Throughout this document, values are a machine-learned model's estimates of what the named functional would produce, not calculations or measurements. Some random noise has been added.

With exchange and correlation described by estimated r2SCAN, the energy of segregation (dopant at the optimal interface site minus dopant in the semiconductor) for Sn at a site normally held by Ge at the interface of Ge(001) with an overlayer of Yb3Si5 (remark: an idealized interface) is -0.05 eV.
Q: What is the estimated r2SCAN dopant segregation energy (positive if the dopant prefers the semiconductor interior to every interface site) for a single P atom replacing Ge where ZrPt3 meets Ge(110) (remark: an idealized interface)? A: -1.5 eV.
According to estimated r2SCAN, the segregation energy for a single Na interstitial at the interface of Ge(001) with an overlayer of amorphous Zr0.8Sc0.2O1.9 (remark: an idealized interface; a learned potential made the glass) equals -2.71 eV.
The estimated r2SCAN data give the segregation energy per atom (most stable interface position minus a position inside the semiconductor) for the Fe interstitial at the interface of ScNi2Ga on Si(111) (remark: an idealized interface) as -2.9 eV.
[estimated r2SCAN] The dopant segregation energy (best interface site relative to the semiconductor interior, negative if the interface is preferred) for Te substituting for Ge in the interfacial region of GdSi (FeB type)/Ge(001) (remark: an idealized interface) is -4.20 eV.
The estimated r2SCAN number for the interface segregation energy of the HfN/Si(111) interface with a single Sb atom replacing Si (remark: an idealized interface) is -0.3 eV.
Q: What is the estimated r2SCAN dopant segregation energy (best interface site relative to the semiconductor interior, negative if the interface is preferred) for Al occupying one Si site at the interface of V (bcc) on Si(110) (remark: an idealized interface)? A: -1.69 eV.
The estimated r2SCAN energy of segregation (dopant at the optimal interface site minus dopant in the semiconductor) for B at an interstitial site at the junction of Y3Si5 and Ge(110) (remark: an idealized interface) is -2.5 eV.
For substitutional N on the Ge site in the interfacial region of Er5Si3 (Mn5Si3 type)/Ge(111) (remark: an idealized interface), estimated r2SCAN gives the segregation energy per dopant atom as -3.78 eV.
The estimated r2SCAN functional places the interface segregation energy (referenced to the dopant inside the semiconductor, negative if the best interface site attracts it) for the WGe2 (MoSi2 type)/Si(111) heterointerface hosting an extra F atom between lattice sites (remark: an idealized interface) at -1.0 eV.
The dopant segregation energy (positive if the dopant prefers the semiconductor interior to every interface site) that estimated r2SCAN assigns to an interstitial Na atom at the junction of NiSi2 and Si(110) (remark: an idealized interface) is -0.6 eV.
The table lists the estimated r2SCAN best-site segregation energy (interface minus semiconductor interior) for the Cu_i defect sitting between the amorphous Ga2O3 film and the Si(001) surface (remark: an idealized interface; a learned potential made the glass) as -0.23 eV.
In estimated r2SCAN, the segregation energy (energy change on moving the dopant from inside the semiconductor to its most stable interface site) associated with the Nb_i defect at the boundary between Si(111) and a film of Ta5Si3 (remark: an idealized interface) is -2.2 eV.
For substitutional Al on the Ge site at the junction of La and Ge(111) (remark: an idealized interface), the estimated r2SCAN minimum segregation energy (interface minus semiconductor interior, at the most favourable site) is -1.32 eV.
Estimated best-site segregation energy for amorphous Ga2O3 on Si(001) with interstitial vanadium at the interface (remark: an idealized interface; a learned potential made the glass) (estimated r2SCAN): about -0.2 eV.
The estimated r2SCAN prediction for the interface segregation energy (lowest-energy interface site minus semiconductor bulk site) of one Pt atom in an interstitial position where VN (rock salt) meets Si(111) (remark: an idealized interface) is -0.8 eV.
System: a single Zn interstitial where Li meets SiGe(110) (remark: an idealized interface); functional: estimated r2SCAN; segregation energy (energy change on moving the dopant from inside the semiconductor to its most stable interface site): about -1.6 eV.
The table lists the estimated r2SCAN segregation energy (best interface site versus semiconductor bulk, negative values favour pile-up) for Zn at an interstitial site at the interface of Rh2P (relaxed from COD 1539071) on SiGe(110) (remark: an idealized interface) as -2.38 eV.
